Provenance: each value below was estimated by a machine-learned model emulating the named method, and none was calculated or measured. Some random noise has been added.

The predicted binding energy for substitutional Al on the Ga site and Co occupying one Ga site on neighbouring sites in zinc-blende GaP (remark: all defects neutral), using ML-predicted HSE06, is 0.2 eV.
For the BeNV complex in germanium (remark: all defects neutral), the total vacancy-dopant binding energy at the ML-predicted HSE06 level of theory is 1.96 eV.
The value we adopt for the ML-predicted r2SCAN segregation energy (energy change on moving the dopant from inside the semiconductor to its most stable interface site) of a single S interstitial at the junction of ZrSi2 (C49) and Ge(111) (remark: an idealized interface) is -2.2 eV.
The ML-predicted HSE06 functional places the interstitial-to-cluster binding energy for the defect in silicon made by adding the Nb interstitial to a complex of one vacancy and two Se on adjoining lattice sites (remark: all defects neutral) at about 2.5 eV.
At the ML-predicted r2SCAN+rVV10 level, the work of separation for an interface holding 10.6 F atoms per square nanometre between Ru(0001) and Al2SiO5(001) (andalusite structure) (remark: this method failed a lab check: a work of adhesion's change between two substrates) is 1.2 J/m2.
The predicted neutral binding energy (referenced to the two isolated neutral defects, positive if pairing is favoured) for the nearest-neighbour configuration of the Hf_Te substitutional defect and the W adatom in monolayer MoTe2, using ML-predicted HSE06, is 1.35 eV.
Next is the Pb(111)/Nb-ended NbB2(0001) (aluminium diboride structure) interface with 1.2e15 O atoms per square centimetre (remark: not checked against measurements), where ML-predicted r2SCAN puts the relaxed adhesion energy (work per area to split the interface, minimized over which surface keeps the impurity) at 0.34 J/m².
ML-predicted r2SCAN | the amorphous Hf0.7Ga0.3O1.85/SiGe3(001) interface with an interstitial Fe atom (remark: an idealized interface; a learned potential made the glass) | segregation energy (final minus initial energy as the dopant leaves the semiconductor interior for the best interface site) | about -0.2 eV
The film-substrate work of separation (including relaxation, with the impurity remaining on the surface where it is more stable) that ML-predicted r2SCAN assigns to an interface holding S at 3.9 atoms per nm² between Ni(111) and N-ended ε-Fe2N-type Ta2N(-12-11) (remark: not checked against measurements) is 1.8 J/m2.
Q: What is the ML-predicted r2SCAN work of separation after relaxation for Ag(001) in contact with rock salt-type SrO(001) across an interface containing F at a dose of 9.1e14 cm^-2 (remark: not checked against measurements)? A: 0.7 J/m2.
For the Sb-on-C substitution directly beside Fe at an interstitial site in 4H-SiC, the binding energy (neutral pair relative to its separate neutral parts, positive if bound) expected from ML-predicted HSE06 is 0.5 eV.
Within the ML-predicted r2SCAN approximation, the work of separation (relaxed separated slabs minus the joined interface, per unit area, with the impurity on its preferred side) for La(111)/anti-rutile-type Ti2N(101) with F at a dose of 8.8e14 cm^-2 between film and substrate (remark: not checked against measurements) takes the value 1.2 J/m2.
Result for the nearest-neighbour configuration of an extra Pd atom between lattice sites and the C-on-S substitution in zinc-blende ZnS, ML-predicted HSE06 level, binding energy (energy released when two neutral defects form a neutral pair): 3.3 eV.
The interfacial segregation energy (energy at the preferred interface site, taking the semiconductor interior as zero) for Sb occupying one Si site at the SiGe(110) face beneath a layer of ZrPt3 (remark: an idealized interface), according to ML-predicted r2SCAN, is -1.03 eV.
